# Learned estimates of DFT results for materials that may not exist (not first-principles results)

We ran ML-r²SCAN on Ra2CdTeO6 (R-3m) and found that its ε_elec from r2SCAN is 4.0. When Ag alloyed with Fe (T = 450 K) is calculated with ML-r²SCAN, the free energy of grain boundary segregation is -0.1 eV. When a (114)-oriented surface of tetragonal LaMg₄Zr₆Pd₅ (I4/mcm) is calculated with ML-r²SCAN, the workfunction is 3.6 eV. We ran ML-r2SCAN+rVV10 on I41/amd Mg2NF(001) on P42/mnm TiO2(110), fit 2 (remark: this method failed a lab check) and found that its work of separation (WoS) is 1.1 J m-2. We ran ML-r²SCAN on triclinic Rb₂PbP₂O₇ (P-1) and found that its predicted VBM–CBM gap is 4.9 eV. We ran ML-r²SCAN on the Vac_N⁰ defect in rhombohedral Zr₅Ge₂N₃ (R-3m) (under nitrogen-rich conditions) and found that its formation energy is 3.6 eV. We ran ML-r²SCAN on Ta₅₁Ni₃₁B₁₈ metallic glass (remark: a learned potential made the glass; the modulus is about 15% above a fully relaxed glass's) and found that its Young modulus is 175 GPa. We ran ML-r²SCAN on an isolated Ni solute atom in cubic Au (Fm-3m) and found that its enthalpy of dissolution of the solute from its elemental form is 0.5 eV. When the (111) surface of YScO3 (Ibca) (from the bulk band edges) is calculated with ML-r²SCAN, the VBM depth below vacuum is 6.2 eV. When the Pb₀.₅Ba₀.₅TiO₃/Y₀.₅Bi₀.₅Al₀.₂₅Sc₀.₇₅O₃ heterojunction grown on PbSnO₃(001) is calculated with an ML model of a dielectric-dependent hybrid + SOC (remark: this method failed a lab check), the valence-band offset (Ba₀.₅Pb₀.₅TiO₃ minus Y₀.₅Bi₀.₅Al₀.₂₅Sc₀.₇₅O₃) is -0.1 eV. We ran ML-r²SCAN on Cr4ZnGeN2 (P-6m2) and found that its formation energy per atom is -0.3 eV per atom. We ran ML-r²SCAN on a (11-20)-oriented surface of hexagonal Ni₂VAl (P6₃/mmc) and found that its workfunction is 4.8 eV. We ran ML-r²SCAN on the interface between YTe and SiGe(001) and found that its specific interfacial energy is 0.2 J m-2. We ran ML-r²SCAN on hexagonal Be₂CdN (P6₃/mmc) and found that its electron-phonon resistivity at 300 K is 11 μΩ cm. When trigonal SrCa₂Sb₂ (P-3m1) is calculated with ML-r²SCAN, the shear modulus μ is 18 GPa. We ran ML-r²SCAN on the Va_Nb⁰ defect in orthorhombic RbNbV₂O₈ (Pnma) (under niobium-rich conditions) and found that its formation energy is 14.4 eV. When a-Si₀.₇₅Sc₀.₁₅Al₀.₁O₁.₁₆N₀.₄₇ is calculated with ML-HSE (remark: a learned potential made the glass), the predicted electronic gap counting tail states is 4.4 eV. When a film of SrF₂(110) [Fm-3m] on CsPbF₃(100) [Pm-3m] is calculated with ML-r2SCAN+rVV10 with HSE06 band edges, the valence-band offset (SrF₂ minus CsPbF₃) is -4.3 eV. When orthorhombic KInSc₂Se₄ (Cmcm) is calculated with ML-r²SCAN, the hole mass is 0.5 m0. When a-HfO₂-MgO-SiO₂ (17 mol% MgO and 9 mol% SiO₂, balance HfO₂) is calculated with ML-r2SCAN+rVV10 (remark: a learned potential made the glass), the mass density is 8.1 g/cm^3. We ran ML-r²SCAN on a-SiO₂/(Po,Th)Ox/a-HfO₂ (Po:Th = 50:50 in the interlayer) (remark: a learned potential made the glass; this method failed a lab check; the HfO2 is largely crystalline) and found that its gate threshold voltage shift is -0.78 V. We ran ML-HSE06 + SOC on the AlSb₀.₅₆₂₅As₀.₄₃₇₅/In₀.₅₆₂₅Al₀.₁₈₇₅Ga₀.₂₅As₀.₈₁₂₅Sb₀.₁₈₇₅ heterojunction grown on InAs(001) (remark: this method failed a lab check) and found that its conduction-band offset (In₀.₅₆₂₅Al₀.₁₈₇₅Ga₀.₂₅As₀.₈₁₂₅Sb₀.₁₈₇₅ minus AlAs₀.₄₃₇₅Sb₀.₅₆₂₅) is -0.8 eV. We ran ML-r²SCAN on tetragonal Al₇CuNi₄Pd₄ (I4/mmm) and found that its bulk modulus is 172 GPa. We ran ML-r²SCAN on a (013)-oriented surface of orthorhombic CoYAlB₆ (Pmma) and found that its specific surface energy is 2.0 J m-2.